Machine-learning estimates, not calculations

ML-HSE06 run on 3C-SiC, defect pair of phosphorus incorporated on the silicon sublattice and a carbon-site vacancy finished: binding energy of the complex for Fermi energy at mid-gap (positive = bound) = -0.29 eV
ML-estimated HSE06 run on monoclinic HfO2 [P21/c], In on Hf's site next to interstitial Na finished: binding energy of the complex for (In(Hf)–Na(i)) (q = -2) formed from In(Hf) (q = -1) + Na(i) (q = -1) (positive = bound) = 0.39 eV
ML-HSE06 run on α-quartz SiO2, defect pair of an oxygen-site vacancy and copper at an interstitial site finished: binding energy of the complex for neutral defects (positive = bound) = 1.78 eV